Estimated by a model fitted to DFT

| Compound | Theory | Work of separation W_sep [J/m2] |
|---|---|---|
| orthorhombic Nb5B6 (010) on a cubic LaTe (100) substrate | surrogate r²SCAN+rVV10 | 2.3 |